Machine-learning estimates, not calculations

Formula  Functional  Remark  Work of interfacial separation [J/m²]
PtSi (011) (Pnma) on top of Th3N4 (0001) (R-3m)  estimated r2SCAN+rVV10  this method failed a lab check: work of separation  2.2
Fm-3m RbH(110) on Immm CsO(010)  estimated r2SCAN+rVV10  -  0.3
Fm-3m VN(100) on I-42m Cu2ZnSiTe4(001)  estimated r2SCAN+rVV10  this method failed a lab check: work of separation  1
Hf (10-10) (P6_3/mmc) on top of YSi2 (11-20) (P6/mmm)  estimated r2SCAN+rVV10  -  2.9
La2GeI2 (0001) (R-3m) on top of PbTi3O7 (001) (P2_1/m)  estimated r2SCAN+rVV10  -  0.3
P63/mmc Nb4AlC3(0001) on P-3m1 Mg3Sb2(0001)  estimated r2SCAN+rVV10  this method failed a lab check: work of separation  2.2
GeSe (100) (Pnma) on top of MgWO4 (010) (P2/c)  estimated r2SCAN+rVV10  -  0.3
AlAsO4 (01-12) (P3_121) on top of Sr4As2O (001) (I4/mmm)  estimated r2SCAN+rVV10  -  1.6